These calculated values have been blurred a little, so none is exact.

Modelling a Li-for-Zn substitution next to a N-for-O substitution in wurtzite ZnO (P63mc, No. 186) with approximate HSE06, one finds that the metastable transition level above valence band (+1/0) is about 1.17 eV.
Within approximate r2SCAN, the metastable transition level above valence band (+1/0) for the N vacancy next to the H interstitial in w-AlN comes to about 2.40 eV.
For the metastable transition level above valence band (-1/-2) for a Ca-for-Al substitution next to a Si-for-Al substitution in alpha-Al2O3, the approximate HSE06 value is about 6.62 eV.
Property: metastable transition level above valence band (0/-1); system: an oxygen–silicon divacancy in HfSiO4 (I41/amd, No. 141) (remark: v_O–v_Si can rearrange into a lower defect); approximate HSE06 value: 2.21 eV.
For the metastable transition level above valence band (-2/-3) for a Ge-for-Al substitution next to a Zn-for-Al substitution in α-Al2O3 (R-3c, No. 167), the approximate r2SCAN value is about 7.17 eV.
For a Zn-for-Y substitution in bixbyite Y2O3, approximate r2SCAN gives the metastable transition level above valence band (-1/-2) as about 4.52 eV.
In the approximate r2SCAN description of a Nb-for-Zr substitution next to a Sr-for-Zr substitution in monoclinic ZrO2 (P21/c, No. 14), the metastable transition level above valence band (0/-1) is about 0.41 eV.
Turning to B on Be's site next to B on Be's site in wurtzite BeO (P63mc), the approximate r2SCAN metastable transition level above valence band (+1/0) amounts to 4.8 eV.
Density functional theory with approximate r2SCAN puts the metastable transition level above valence band (0/-1) for a F-for-O substitution next to the Zr vacancy in ZrSiO4 (I41/amd, No. 141) at about 0.64 eV.
According to approximate HSE06, the metastable transition level above valence band (-1/-2) for N on O's site next to a vacancy of Al in rhombohedral LaAlO3 (R-3c) equals about 3.0 eV.
The metastable transition level above valence band (+5/+4) for P on N's site next to interstitial N in wurtzite GaN (P63mc) (remark: P_N–N_i(+5) has rearranged away from the named sites; P_N–N_i(+5) may not be converged; the host may rearrange around P_N–N_i(+5)), according to approximate HSE06, is about 0.30 eV.
Within the approximate HSE06 approximation, the metastable transition level above valence band (+1/0) for a C-for-N substitution next to a C-for-N substitution in wurtzite GaN takes the value about 0.77 eV.
For a F-for-O substitution next to a S-for-O substitution in monoclinic HfO2 (remark: a level of F_O–S_O may be missing), the metastable transition level above valence band (+3/+2) at the approximate r2SCAN level of theory is 1.52 eV.
Approximate HSE06 | an In-for-Hf substitution next to a N-for-O substitution in m-HfO2 | metastable transition level above valence band (+2/+1) | about 1.02 eV
Approximate HSE06 puts the metastable transition level above valence band (-1/-2) for B on Si's site next to interstitial H in β-Si3N4 (P63/m) at about 2.82 eV.
